Surrogate-model predictions

Crystal  Functional  Separation work [J/m²]
hexagonal Pt<sub>2</sub>B (0001)/cubic K (110) interface  estimated r2SCAN+rVV10  1.58
hexagonal Hf (0001)/hexagonal ZrNi<sub>3</sub> (0001) interface  estimated r2SCAN+rVV10  4.41